Learned estimates of DFT results for materials that may not exist (not calculations):

According to ML-DFT (r2SCAN), K2Pd(SeO4)2 (P-1) (at 300 K) has a heat capacity weighted anharmonic linewidth percent of frequency of 6.0.

According to ML-DFT (r2SCAN), Gd₂W₂O₇ (P4₁2₁2, No. 92) (at 300 kelvin) has a heat capacity weighted anharmonic linewidth percent of frequency of 2.4.

According to ML-DFT (r2SCAN), NaGe₂N₃ (Cmc2₁, No. 36) (at 300 kelvin) has a heat capacity weighted anharmonic linewidth percent of frequency of 0.8.

At the ML-DFT (r2SCAN) level, Ag₂SiO₃ (Imm2, No. 44) (at 300 kelvin) shows a heat capacity weighted anharmonic linewidth percent of frequency of 6.1.

At the ML-DFT (r2SCAN) level, Sr₂Cu(AsO₄)₂ (C2/m, No. 12) (at 300 kelvin) shows a heat capacity weighted anharmonic linewidth percent of frequency of 3.8.

At the ML-DFT (r2SCAN) level, K₂CaEuH₁₂Ir₂ (F-43m, No. 216) (at 300 kelvin) shows a heat capacity weighted anharmonic linewidth percent of frequency of 3.8.

According to ML-r²SCAN+U, CdCoSnO₄ (Imma, No. 74) (at 300 kelvin) has a heat capacity weighted anharmonic linewidth percent of frequency of 1.5.

According to ML-r²SCAN+U, Ra₃HfV₂O₉ (C2, No. 5) (at 300 kelvin) has a heat capacity weighted anharmonic linewidth percent of frequency of 2.3.